| Compound | Symmetry | Case | Theory | Remark | IP [eV] |
|---|---|---|---|---|---|
| LaYGa2O6 | Fddd | (311) surface | ML-r²SCAN | - | 6.1 |
| Ca2Cd(PO4)2 | P-1 | (11-2) surface | ML-r²SCAN | - | 6.9 |
| Na3Ge3SbSi2O14 | P321 | (10-12) surface | ML-r²SCAN | - | 6.1 |
| La3O3(O2)2 | Cm | (100) surface | ML-r²SCAN | - | 4.8 |
| CsLi(NO3)2 | P-42_1m | (001) surface | ML-r²SCAN | - | 6.0 |
| Zr2Te4O11Br2 | P-1 | (1-13) surface | ML-r2SCAN+rVV10 | - | 6.7 |
| Nd2Ti2O7 | Fd-3m | (111) surface | ML-r²SCAN | 4f levels left out | 6.2 |
| NiSc2O4 | Cmcm | (041) surface | ML-r²SCAN | - | 5.3 |
| SrLu2BeO5 | Pnma | (021) surface | ML-r²SCAN | - | 5.1 |
| ScNb3Se6 | P6_322 | (21-30) surface | ML-r²SCAN | - | 4.5 |
| MnHgTe2 | R3m | (11-20) surface | ML-r²SCAN | - | 5.3 |
| YAlO3 | Pnma | (121) surface | ML-r²SCAN | - | 6.7 |
| perovskite BiRhO3 | - | (121) surface | ML-r²SCAN | - | 5.0 |
| AlN | P3m1 | (11-20) surface | ML-r²SCAN | - | 5.8 |
| NbO2 | P4_2/n | (211) surface | ML-r²SCAN | - | 4.4 |
| Sc3N2O2F11 | C2/c | (100) surface | ML-r2SCAN+rVV10 | - | 8.3 |
| Tl2MnSiTe4 | I-42m | (110) surface | ML-r²SCAN | - | 4.5 |
| Y3W(PO4)4 | P3_1 | (10-11) surface | ML-r²SCAN | - | 4.7 |
| Rb2TiMo3O12 | P321 | (20-21) surface | ML-r²SCAN | - | 7.5 |
| Cu2CaO4 | I4_1/amd | (100) surface | ML-r2SCAN+U+rVV10 | - | 6.1 |
| Tl2ReBr6 | P-31m | (10-11) surface | ML-r2SCAN+rVV10 | - | 6.0 |
| BaMn(SO4)2 | P321 | (01-11) surface | ML-r²SCAN | - | 5.9 |
| Ca5Zr2N6 | C2/c | (110) surface | ML-r2SCAN+rVV10 | - | 2.8 |
| MgZnP2Se6 | P-31c | (0001) surface | ML-r2SCAN+rVV10 | - | 6.1 |